{"formula": "Ag3MgBa2As4", "sg": "P-4m2", "xc": "ML-DFT (r2SCAN)", "best-axis ρλ [×10⁻¹⁶ Ω m²]": 22}
{"formula": "CuPdMn2Sb2", "sg": "R3m", "xc": "ML-DFT (r2SCAN)", "best-axis ρλ [×10⁻¹⁶ Ω m²]": 20}
{"formula": "V4Mo3Mn", "sg": "P4/mmm", "xc": "ML-DFT (r2SCAN)", "best-axis ρλ [×10⁻¹⁶ Ω m²]": 9}
{"formula": "Ni9MgSb2", "sg": "P4/mmm", "xc": "ML-DFT (r2SCAN)", "best-axis ρλ [×10⁻¹⁶ Ω m²]": 24}
{"formula": "Ir8Sn18Fe4Ca3", "sg": "P-3m1", "xc": "ML-DFT (r2SCAN)", "best-axis ρλ [×10⁻¹⁶ Ω m²]": 27}
{"formula": "Zr2Cu2Ag3", "sg": "Cmcm", "xc": "ML-DFT (r2SCAN)", "best-axis ρλ [×10⁻¹⁶ Ω m²]": 11}
{"formula": "AuGaTaTe3", "sg": "Cmcm", "xc": "ML-DFT (r2SCAN)", "best-axis ρλ [×10⁻¹⁶ Ω m²]": 23}
{"formula": "Bi6La24Ca3NaSb2", "sg": "I4/mcm", "xc": "ML-r²SCAN+rVV10", "best-axis ρλ [×10⁻¹⁶ Ω m²]": 28}
{"formula": "SrYZr2CuSi4Ag", "sg": "P1", "xc": "ML-DFT (r2SCAN)", "best-axis ρλ [×10⁻¹⁶ Ω m²]": 23}
{"formula": "CrCoSe4", "sg": "Imma", "xc": "ML-DFT (r2SCAN)", "best-axis ρλ [×10⁻¹⁶ Ω m²]": 17}
{"formula": "La2Nb8SiGe7", "sg": "P-1", "xc": "ML-DFT (r2SCAN)", "best-axis ρλ [×10⁻¹⁶ Ω m²]": 26}
{"formula": "RhAgCu6", "sg": "P-6m2", "xc": "ML-DFT (r2SCAN)", "best-axis ρλ [×10⁻¹⁶ Ω m²]": 11}